Calculated results with some random noise added

4H-SiC, Ni_i migration, charge state 0 by approximate hybrid DFT (HSE06) -> Em in the (0 0 1) plane 1.76 eV
hcp Ru, H_i migration by approximate DFT (r2SCAN) -> migration barrier along [0 0 1] 0.54 eV
cuprite Cu2O, Ti_i migration, charge state +2 by approximate DFT (r2SCAN) (remark: At the lowest form or the saddle a carrier is only weakly bound, and spreads over much of the supercell; The lowest form's or the saddle's largest moves, in the smaller cell and then in HSE06, add up to over 0.8 Å, so HSE06's value is less sure; At the highest saddle the closed shell isn't the lowest electronic state) -> barrier to long-range migration in three dimensions 1.05 eV
rhombohedral YOF, Zr_i migration, charge state +2, unpaired electrons: 2 by approximate hybrid DFT (HSE06) (remark: In r2SCAN the search met a form with two or more host atoms on other elements' sites, 4.4 eV under the path's top; If the spin changes on the way, to 0 unpaired electrons, the barrier in r2SCAN could be as low as 4.44 eV; If the spin changes on the way, to 0 unpaired electrons, the barrier in HSE06 could be as low as 4.43 eV) -> Em in the (0 0 1) plane 4.52 eV